| crystal | space group | case | method | remark | result |
|---|---|---|---|---|---|
| amorphous Hf68Ni22Fe10 oxide | - | - | ML-r²SCAN+rVV10 | a learned potential made the glass | formation energy -3.3 eV per atom |
| monolayer WSSe (S side down) on TaC(100) | - | - | ML-r²SCAN+rVV10 with HSE06 band edges | this method failed a lab check | electron injection barrier 0.2 eV |
| crystalline Ti$_{3}$Mg in contact with a-SiO$_{2}$ | - | - | ML-r2SCAN | a learned potential made the glass | work per unit area to separate the interface without relaxation 3.0 J/m2 |
| ML PtSe$_{2}$ on a Re(10-10) electrode | - | - | ML-r²SCAN+rVV10 with HSE06 band edges | this method failed a lab check | electron injection barrier 1.5 eV |
| InP/In0.5Ga0.5P on InP(110) | - | - | ML-HSE06 + SOC | this method failed a lab check | E$_{v}$(InP) - E$_{v}$(In$_{0.5}$Ga$_{0.5}$P) -0.2 eV |
| amorphous 95.3SiO2·4.7La2O3 | - | - | an ML model of a learned potential | - | mass density 2.5 g/cm3 |
| Ag$_{4}$Mg$_{5}$Sb | #123 | - | ML-r2SCAN | - | modulus of rigidity 18 GPa |
| LaGa3O6 | Pna21 | - | ML-r2SCAN | - | ε$_{∞}$ 3.8 |
| N-terminated Ta$_{2}$N(−12−11)–CuPd(110) interface | - | - | ML-r²SCAN+rVV10 | this method failed a lab check | separation work 3.4 J/m2 |
| Ga$_{6}$Cr$_{2}$Hf$_{3}$ | #59 | (011) surface | ML-r2SCAN | - | E$_{surf}$ 1.6 J/m2 |
| Zr$_{3}$Co$_{2}$P$_{5}$Rh$_{5}$ | #194 | - | an ML model of the bands' velocities (r²SCAN, with PBEsol's spin-orbit correction) | - | r2SCAN plasma frequency 2.3 eV |
| La$_{3}$BaPSe$_{4}$ | #10 | - | ML-r2SCAN | - | formation energy from the elements -2.2 eV per atom |
| Ag$_{5}$Nb$_{3}$ | #12 | $\mathrm{V_{Nb}}^{×}$ center, niobium chemical potential at its upper limit | ML-r2SCAN | - | formation energy E$_{f}$ 1.8 eV |
| C$_{18}$H$_{18}$O$_{5}$ | #5 | - | ML-r²SCAN+rVV10 | - | electron effective mass 9 m_e |
| Al$_{3}$Tm$_{2}$LaO$_{9}$ | #62 | (100) surface | ML-RPBE | - | E$_{ads}$(S) from RPBE 0.2 eV |
| Sn$_{2}$CdSeS$_{3}$ | #36 | (100) surface | ML-r2SCAN | - | E$_{surf}$ 0.2 J/m2 |